ML estimates.

| Formula | Space group | Method | Remark | Top optical phonon [cm-1] |
|---|---|---|---|---|
| Li2O2 (lithium peroxide) | P-6m2, #187 | ML-r2SCAN | without LO-TO splitting | 837 |
| B4 Cs2 Mg5 N8 | C2/c, #15 | ML-r2SCAN | without LO-TO splitting | 1818 |
| Mn1 Na6 Ni3 O12 Sb2 | P2, #3 | ML-r2SCAN+U | without LO-TO splitting | 622 |
| In1 O6 Sc1 Te1 | P1, #1 | ML-PBEsol+U | without LO-TO splitting | 747 |
| V2Co21B6 | Fm-3m | ML-r2SCAN | without LO-TO splitting | 582 |
| F1 Mo1 O4 Sc1 | P21/c, #14 | ML-r2SCAN | without LO-TO splitting | 981 |
| Hg1 Lu2 O4 | P-3m1, #164 | ML-r2SCAN | without LO-TO splitting | 686 |
| Ca1 O7 V3 | Pnma, #62 | ML-PBEsol+U | without LO-TO splitting | 1045 |
| As4 Ba3 In2 | C2/c, #15 | ML-r2SCAN | without LO-TO splitting | 208 |
| Gd1 O3 Se2 Te2 V1 | P3m1, #156 | ML-r2SCAN | without LO-TO splitting | 638 |
| Au7Ge | Fm-3m | ML-r2SCAN | without LO-TO splitting | 160 |
| V3Fe6Cu5TeSe13S2 | P-1 | ML-r2SCAN+rVV10 | without LO-TO splitting | 384 |
| Hf1 I6 In2 | R-3, #148 | ML-r2SCAN+rVV10 | without LO-TO splitting | 165 |
| Mn1 Rb3 S3 | P21/c, #14 | ML-r2SCAN | without LO-TO splitting | 350 |
| Cr1 Fe1 Rh2 | Pmmm, #47 | ML-r2SCAN | without LO-TO splitting | 255 |
| Cr4 Mn1 N4 | R3m, #160 | ML-r2SCAN | without LO-TO splitting | 659 |
| O20 Pb9 Ti1 | C2/m, #12 | ML-r2SCAN | without LO-TO splitting | 671 |
| Ga1 O6 Sb3 | Cc, #9 | ML-r2SCAN | without LO-TO splitting | 777 |
| BaYCl5 | Fmm2 | ML-r2SCAN+rVV10 | without LO-TO splitting | 290 |
| Ir4 Na1 O18 Sr5 | P1, #1 | ML-r2SCAN | without LO-TO splitting | 794 |
| Mg2 O7 Si2 Sr1 | Cmcm, #63 | ML-r2SCAN | without LO-TO splitting | 1081 |
| Cr1 K1 S4 Sn1 | Pm, #6 | ML-r2SCAN+rVV10 | without LO-TO splitting | 364 |
| HfRuPtGa | F-43m | ML-r2SCAN | without LO-TO splitting | 186 |
| Bi3 F10 O2 Pb2 Rb1 | P-1, #2 | ML-r2SCAN+U | without LO-TO splitting | 541 |